Surrogate-model predictions for known or invented materials.

When Pt2SrSb (R-3m) is calculated with ML-DFT (r2SCAN), the hyperbolic bandwidth is 0.68 eV.

We ran ML-DFT (r2SCAN) on Ru10Nb5PtC4 (P4/m) and found that its hyperbolic bandwidth is 0.00 eV.

When ZrPbSe2 (P-6m2) is calculated with ML-DFT (r2SCAN), the hyperbolic bandwidth is 0.02 eV.

We ran ML-DFT (r2SCAN) on Mn4Nb5P4 (I4/m) and found that its hyperbolic bandwidth is 0.00 eV.

When Ga3Ag6Ba2 (P-62m) is calculated with ML-DFT (r2SCAN), the hyperbolic bandwidth is 0.00 eV.

We ran ML-DFT (r2SCAN) on W3NiFe2 (Cmmm) and found that its hyperbolic bandwidth is 0.00 eV.

We ran ML-DFT (r2SCAN) on Ti3SiGe2Bi12Te16 (P63/mmc) and found that its hyperbolic bandwidth is 0.00 eV.

We ran ML-DFT (r2SCAN) on W18SnV3Al15 (I4/mmm) and found that its hyperbolic bandwidth is 0.00 eV.

When TiMnFeSi2 (I-4m2) is calculated with ML-DFT (r2SCAN), the hyperbolic bandwidth is 0.00 eV.

When Y4Cu3GeAs4Pt2 (P3m1) is calculated with ML-DFT (r2SCAN), the hyperbolic bandwidth is 0.01 eV.

We ran ML-DFT (r2SCAN) on Co2Dy3Si2N3 (Immm) and found that its hyperbolic bandwidth is 0.02 eV.

When SrCu4Si3 (P4/mmm) is calculated with ML-DFT (r2SCAN), the hyperbolic bandwidth is 0.00 eV.

When Ca2BeTl3Sb4Rh3Au3 (P-4m2) is calculated with ML-r2SCAN+rVV10, the hyperbolic bandwidth is 0.00 eV.

When MgAu4CuCo2 (P4/mmm) is calculated with ML-DFT (r2SCAN), the hyperbolic bandwidth is 0.00 eV.

We ran ML-DFT (r2SCAN) on Ti12Zn7Bi4Pt (P63/mmc) and found that its hyperbolic bandwidth is 0.00 eV.

We ran ML-DFT (r2SCAN) on Fe6SnSi (P4/mmm) and found that its hyperbolic bandwidth is 0.00 eV.

We ran ML-DFT (r2SCAN) on Ba2Ca6ScFe4 (I4/mmm) and found that its hyperbolic bandwidth is 0.00 eV.

When PtNb14Ta (P-3) is calculated with ML-DFT (r2SCAN), the hyperbolic bandwidth is 0.00 eV.

We ran ML-DFT (r2SCAN) on Ba3Te (P4/mmm) and found that its hyperbolic bandwidth is 0.00 eV.

When Y5CoPt2 (Pbam) is calculated with ML-DFT (r2SCAN), the hyperbolic bandwidth is 0.00 eV.

We ran ML-DFT (r2SCAN) on LaPdIr (P-6m2) and found that its hyperbolic bandwidth is 0.00 eV.

We ran ML-DFT (r2SCAN) on Ta3Sr5 (I4/mcm) and found that its hyperbolic bandwidth is 0.00 eV.

When Rh2NiRu2 (C2/m) is calculated with ML-DFT (r2SCAN), the hyperbolic bandwidth is 0.00 eV.

We ran ML-r2SCAN+U on Mn2NdBaO5 (P4/mmm) and found that its hyperbolic bandwidth is 1.12 eV.

We ran ML-DFT (r2SCAN) on Ta5Ti15Nb4Rh8 (P-4) and found that its hyperbolic bandwidth is 0.00 eV.

We ran ML-DFT (r2SCAN) on Ru2CuIr2RhTi2 (P4/mmm) and found that its hyperbolic bandwidth is 0.00 eV.

We ran ML-DFT (r2SCAN) on Rh4Y3B4C3 (I4/mmm) and found that its hyperbolic bandwidth is 0.00 eV.

When Lu8Hf16Zr7VP32 (P2/m) is calculated with ML-DFT (r2SCAN), the hyperbolic bandwidth is 0.00 eV.

When Ga2PdNi2 (P4/mbm) is calculated with ML-DFT (r2SCAN), the hyperbolic bandwidth is 0.00 eV.

We ran ML-DFT (r2SCAN) on Au9Ag12Cu3Mg4 (Pmmm) and found that its hyperbolic bandwidth is 0.00 eV.

We ran ML-r2SCAN+rVV10 on PdAuIn2Se4 (Pmn21) and found that its hyperbolic bandwidth is 0.23 eV.

When Re2CrTi2Zr2B8 (Cm) is calculated with ML-DFT (r2SCAN), the hyperbolic bandwidth is 0.00 eV.